1. Ca3(BO3)2(111) surface (space group P2_13): ML-r2SCAN+U+rVV10 valence band maximum below the vacuum level 5.4 eV
2. Bi2SO2(10-11) surface (space group R-3m): ML-r²SCAN valence band maximum below the vacuum level 5.0 eV
3. C14H10N2NiO4S4(011) surface (space group P-1): ML-r2SCAN+U+rVV10 valence band maximum below the vacuum level 5.3 eV
4. Rb4PtTe2Br2(111) surface (space group Cmmm): ML-r2SCAN+rVV10 valence band maximum below the vacuum level 3.5 eV
5. Sc3SbO7 (space group C2221), (150) surface: ML-r²SCAN valence band maximum below the vacuum level 6.9 eV
6. K4La3InO8 (space group R-3m), (01-18) surface: ML-r²SCAN valence band maximum below the vacuum level 3.6 eV
7. NaSiAsS (space group Pca21), (102) surface: ML-r²SCAN valence band maximum below the vacuum level 4.6 eV
8. Magnéli phase Ti7O13(021) surface: ML-r²SCAN valence band maximum below the vacuum level 4.4 eV
9. LiSc5Te8(100) surface (space group C2): ML-r2SCAN+rVV10 valence band maximum below the vacuum level 5.1 eV
10. Ba8Sr7MgRu8S32 (space group P21/m), (10-1) surface: ML-r2SCAN+rVV10 valence band maximum below the vacuum level 3.8 eV
11. VBeO3(10-14) surface (space group R-3c): ML-r2SCAN+U valence band maximum below the vacuum level 5.8 eV
12. CdInBr2F(100) surface (space group P2_1/m): ML-r2SCAN+rVV10 valence band maximum below the vacuum level 6.1 eV
13. Ba3Ga2N4(01-18) surface (space group R-3m): ML-r²SCAN valence band maximum below the vacuum level 2.1 eV
14. CeVO3N (space group C2/m), (10-1) surface: ML-r²SCAN valence band maximum below the vacuum level 6.3 eV
15. SrPdF6(11-20) surface (space group R-3m): ML-r²SCAN valence band maximum below the vacuum level 9.1 eV
16. La2ZrO5(10-17) surface (space group R-3m): ML-r²SCAN valence band maximum below the vacuum level 5.7 eV
17. Na3GdI2Br4(100) surface (space group P2_1/c): ML-r²SCAN valence band maximum below the vacuum level 6.8 eV
18. Te2O5 (space group P21), (001) surface: ML-r2SCAN+rVV10 valence band maximum below the vacuum level 7.5 eV
19. Ba3As2S8(001) surface (space group P2_1/c): ML-r²SCAN valence band maximum below the vacuum level 5.0 eV
20. AlSCl(010) surface (space group Pmn2_1): ML-r²SCAN valence band maximum below the vacuum level 7.7 eV
21. Ag2AuPSe4 (space group Pmn21), (010) surface: ML-r²SCAN valence band maximum below the vacuum level 5.2 eV
22. Na2ZnS2(100) surface (space group P-1): ML-r2SCAN+rVV10 valence band maximum below the vacuum level 4.7 eV
23. scheelite-type ZrGeO4(001) surface: ML-r²SCAN valence band maximum below the vacuum level 7.9 eV
24. Li2AgSiO4(001) surface (space group C2/c): ML-r²SCAN valence band maximum below the vacuum level 5.5 eV
25. AcCoN3 (space group C2/m), (131) surface: ML-r²SCAN valence band maximum below the vacuum level 3.3 eV
26. AgIn5Hf2(GaO3)8(0001) surface (space group R-3): ML-r²SCAN valence band maximum below the vacuum level 5.8 eV
27. La3CuCTe7(10-10) surface (space group P6_3): ML-r2SCAN+rVV10 valence band maximum below the vacuum level 4.9 eV
28. MoS3(001) surface (space group P2_1/c): ML-r²SCAN valence band maximum below the vacuum level 5.3 eV
29. CrOCl(001) surface (space group Pmmn): ML-r2SCAN+rVV10 valence band maximum below the vacuum level 6.7 eV
30. KNa2MgGe2Si2(010) surface (space group Pnma): ML-r²SCAN valence band maximum below the vacuum level 2.9 eV
31. V3NbO10(112) surface (space group P4/n): ML-r2SCAN+rVV10 valence band maximum below the vacuum level 8.1 eV
32. Na4Mg2BeGe3O11(21-2) surface (space group P-1): ML-r²SCAN valence band maximum below the vacuum level 5.6 eV